Machine-learning estimates, not calculations

{"compound": "Pm-3m LaCd(110) on Ia-3 Y2O3(110)", "method": "estimated r²SCAN+rVV10", "remark": "this method failed a lab check: work of separation", "work of interfacial separation [J/m2]": 2.07}
{"compound": "hexagonal Zr5Si3(10-11) on tetragonal BaTiO3(210)", "method": "estimated r²SCAN+rVV10", "remark": "this method failed a lab check: work of separation", "work of interfacial separation [J/m2]": 2.39}
{"compound": "interface between Ce(111) and MgF2(100)", "method": "estimated r²SCAN+rVV10", "remark": "this method failed a lab check: a work of adhesion's change between two substrates", "work of separation (WoS) [J/m2]": 0.64}
{"compound": "α-Al(111) on tetragonal PrOI(001)", "method": "estimated r²SCAN+rVV10", "remark": "this method failed a lab check: work of separation", "work of interfacial separation [J/m2]": 0.24}
{"compound": "cubic ZrRu(111) on M'-GdTaO4(010)", "method": "estimated r²SCAN+rVV10", "remark": "this method failed a lab check: work of separation", "work of interfacial separation [J/m2]": 1.82}
{"compound": "interface between Al(111) and Ta2B(101)", "method": "estimated r²SCAN+rVV10", "remark": "this method has passed no lab check, and failed one on pairs that react", "work of separation (WoS) [J/m2]": 3.69}
{"compound": "fcc Rh(100) on orthorhombic NiGe(011)", "method": "estimated r²SCAN+rVV10", "work of interfacial separation [J/m2]": 3.75}
{"compound": "rhombohedral Ni3C(11-23) on δ-Ni2Si(100)", "method": "estimated r²SCAN+rVV10", "work of interfacial separation [J/m2]": 3.89}